Estimated by a model fitted to DFT

MoP(10-10)/YPt2(111) stack | estimated r2SCAN+rVV10 | work of separation 3.13 J/m²
FeNi(001)/Ni(111) stack | estimated r2SCAN+rVV10 | work of separation 4.82 J/m²
TiAl3(001)/BaO2(001) stack | estimated r2SCAN+rVV10 (remark: this method failed a lab check: work of separation) | work of separation 4.58 J/m²
film of Ce(111) on Al-terminated Ti2AlC(0001) | estimated r2SCAN+rVV10 (remark: this method has passed no lab check, and failed one on pairs that react) | work of separation 2.52 J/m²
MoSi2(001)/LiOH(001) stack | estimated r2SCAN+rVV10 (remark: this method failed a lab check: work of separation) | work of separation 0.31 J/m²
F-43m LiZnN(110) on Pn-3m SiC2N4(100) | estimated r2SCAN+rVV10 | work of separation 1.26 J/m²
ThN(100)/SrTiO3(100) stack | estimated r2SCAN+rVV10 (remark: this method failed a lab check: work of separation) | work of separation 2.19 J/m²
Ni(110)/MgRh2O4(110) stack | estimated r2SCAN+rVV10 (remark: this method failed a lab check: work of separation) | work of separation 2.99 J/m²